ML estimates for materials that may not exist (not first-principles results)

Task: estimate the ML-r2SCAN+rVV10 result for a-(ZnO)0.589(WO3)0.3(Ga2O3)0.111 (remark: a learned potential made the glass).
Answer: density (d) 5.81 g/cm3

Q: What does ML-r2SCAN+rVV10 give for a-(TiO2)0.758(Ta2O5)0.242 (remark: a learned potential made the glass)?
A: The density (d) is 5.68 g/cm3.

Q: What does ML-r2SCAN+rVV10 give for a-Zr22Te78 (at.%) (remark: a learned potential made the glass)?
A: The density (d) is 5.49 g/cm3.

Q: What does ML-r2SCAN+rVV10 give for a-(HfO2)0.65(TiO2)0.29(SiO2)0.06 (remark: a learned potential made the glass)?
A: The density (d) is 7.56 g/cm3.

Q: What does ML-r2SCAN+rVV10 give for amorphous Si77Ba15Bi8 oxynitride with 20% N (remark: a learned potential made the glass)?
A: The density (d) is 3.52 g/cm3.

Q: What does ML-r2SCAN+rVV10 give for a-In2O3–SnO2–ZnO (37.9 mol% In2O3, 33.1 mol% SnO2, 29 mol% ZnO) (remark: a learned potential made the glass)?
A: The density (d) is 6.63 g/cm3.

Q: What does ML-r2SCAN+rVV10 give for a-Zr9Sb24S67 (at.%) (remark: a learned potential made the glass)?
A: The density (d) is 3.69 g/cm3.

Q: What does ML-DFT-r2SCAN give for amorphous W79Ni21 (remark: a learned potential made the glass)?
A: The density (d) is 16.65 g/cm3.

Task: estimate the ML-r2SCAN+rVV10 result for amorphous Ba60Si40 oxide (remark: a learned potential made the glass).
Answer: density (d) 4.62 g/cm3

Q: What does ML-r2SCAN+rVV10 give for a-Sb90P10 (remark: a learned potential made the glass)?
A: The density (d) is 5.87 g/cm3.

Q: What does ML-r2SCAN+rVV10 give for a-(B2O3)0.74(P2O5)0.15(La2O3)0.11 (remark: a learned potential made the glass)?
A: The density (d) is 2.70 g/cm3.

Task: estimate the ML-r2SCAN+rVV10 result for a-Sn5Te17Se78 (at.%) (remark: a learned potential made the glass).
Answer: density (d) 4.64 g/cm3

Task: estimate the ML-r2SCAN+rVV10 result for amorphous In48Al35Ga10Si7 oxide (remark: a learned potential made the glass).
Answer: density (d) 5.21 g/cm3

Q: What does ML-r2SCAN+rVV10 give for a-(In2O3)0.471(ZnO)0.294(GeO2)0.206(SnO2)0.029 (remark: a learned potential made the glass)?
A: The density (d) is 6.35 g/cm3.

Q: What does ML-r2SCAN+rVV10 give for a-W0.94Al0.06O0.394N1.678 (remark: a learned potential made the glass)?
A: The density (d) is 9.25 g/cm3.

Task: estimate the ML-r2SCAN+rVV10 result for amorphous La65Hf19Ge16 oxide (remark: a learned potential made the glass).
Answer: density (d) 6.58 g/cm3

Q: What does ML-r2SCAN+rVV10 give for amorphous Si69Nb26Y5 oxide (remark: a learned potential made the glass)?
A: The density (d) is 2.89 g/cm3.

Q: What does ML-DFT-r2SCAN give for amorphous W61B27Ta12 (remark: a learned potential made the glass)?
A: The density (d) is 16.44 g/cm3.

Task: estimate the ML-r2SCAN+rVV10 result for a-(Sc2O3)0.329(HfO2)0.571(La2O3)0.1 (remark: a learned potential made the glass).
Answer: density (d) 6.66 g/cm3

Task: estimate the ML-r2SCAN+rVV10 result for a-(SiO2)0.883(Y2O3)0.117 (remark: a learned potential made the glass).
Answer: density (d) 2.88 g/cm3

Task: estimate the ML-r2SCAN+rVV10 result for amorphous Al93Si7 oxynitride with 27% N (remark: a learned potential made the glass).
Answer: density (d) 3.10 g/cm3

Q: What does ML-r2SCAN+rVV10 give for a-(TiO2)0.705(SiO2)0.242(B2O3)0.053 (remark: a learned potential made the glass)?
A: The density (d) is 3.25 g/cm3.

Q: What does ML-r2SCAN+rVV10 give for a-(TeO2)0.913(P2O5)0.087 (remark: a learned potential made the glass)?
A: The density (d) is 5.22 g/cm3.

Q: What does ML-r2SCAN+rVV10 give for a-(Ta2O5)0.81(Y2O3)0.19 (remark: a learned potential made the glass)?
A: The density (d) is 7.33 g/cm3.

Q: What does ML-DFT-r2SCAN give for Ni67Mg29Ti4 metallic glass (at.%) (remark: a learned potential made the glass)?
A: The density (d) is 6.26 g/cm3.

Q: What does ML-DFT-r2SCAN give for Co38Ta27Hf24P11 metallic glass (at.%) (remark: a learned potential made the glass)?
A: The density (d) is 12.90 g/cm3.

Q: What does ML-r2SCAN+rVV10 give for a-Si0.5Sr0.34B0.16O0.678N0.601 (remark: a learned potential made the glass)?
A: The density (d) is 3.37 g/cm3.

Q: What does ML-r2SCAN+rVV10 give for amorphous Zr67Lu17La13Hf3 oxide (remark: a learned potential made the glass)?
A: The density (d) is 6.32 g/cm3.

Task: estimate the ML-r2SCAN+rVV10 result for a-Hf0.85B0.15O0.77N0.77 (remark: a learned potential made the glass).
Answer: density (d) 9.29 g/cm3

Q: What does ML-r2SCAN+rVV10 give for amorphous Si48N20La18Sr14 oxide (remark: a learned potential made the glass)?
A: The density (d) is 3.84 g/cm3.

Task: estimate the ML-r2SCAN+rVV10 result for a-Ge27Sb38Te35 (at.%) (remark: a learned potential made the glass).
Answer: density (d) 5.79 g/cm3

Q: What does ML-r2SCAN+rVV10 give for a-(ZrO2)0.639(La2O3)0.279(Al2O3)0.082 (remark: a learned potential made the glass)?
A: The density (d) is 5.61 g/cm3.